Machine-learning estimates, not calculations

Crystal	System	Method	Remark	E(+/0) - E_VBM [eV]
α-quartz silicon(IV) oxide	Cu on the Si site paired with F on the O site	ML-predicted DFT-HSE06	shallow levels aren't counted	0.6